Estimates only: a machine-learned model predicted what each named method would give, and no value below is a calculation or measurement. Some random noise has been added.

For an overlayer of Cu(111) on MnP-type NiGe(111) with 12.3 atoms/nm² of C at the buried interface (remark: not checked against measurements), the ML-estimated r2SCAN relaxed work of separation (impurity left on the energetically preferred surface) is 0.73 J/m².
Using ML-estimated r2SCAN+rVV10, we find that the interfacial work of separation (both surfaces relaxed, impurity retained by the one that binds it more strongly) for a film of Cu(111) on zircon-type HfSiO4(101) with an amount of C equivalent to 0.56 ML at the interface (remark: this method failed a lab check: a work of adhesion's change between two substrates) is 0.5 J/m².
ML-estimated r2SCAN work of separation for Ni(001) in contact with MgO(001) (rock salt structure) across an interface containing a sheet density of 1.4e15 Cl atoms per cm² (remark: not checked against measurements): 0.3 J/m2.
The separation energy per unit area (after relaxation, impurity kept on the side that minimizes the energy) that ML-estimated r2SCAN+rVV10 assigns to Pt(001) deposited over 1.1e15 Zr atoms per square centimetre on TiO2(100) (rutile structure) (remark: this method failed a lab check: a work of adhesion's change between two substrates) is 1.9 J/m2.
In ML-estimated r2SCAN+rVV10, the impurity-modified work of separation associated with RuAl(110) deposited over 4.5e14 H atoms per square centimetre on Hf-ended orthorhombic perovskite-type SrHfO3(101) (remark: this method failed a lab check: a work of adhesion's change between two substrates) is 1.5 J/m2.
In ML-estimated r2SCAN+rVV10, the work of separation (relaxed, with the impurity staying on whichever surface gives the lower energy) associated with Bi(0001) on monoclinic tungsten trioxide-type WO3(-101) with a sheet density of 5.3e14 C atoms per cm² trapped beneath the film (remark: this method failed a lab check: a work of adhesion's change between two substrates) is 0.3 J/m².
We report the ML-estimated r2SCAN+rVV10 relaxed adhesion energy (work per area to split the interface, minimized over which surface keeps the impurity) for an overlayer of Li(110) on ZnO(10-10) (wurtzite structure) with an amount of C equivalent to 1/4 ML at the buried interface (remark: this method failed a lab check: a work of adhesion's change between two substrates) as 2.0 J/m².
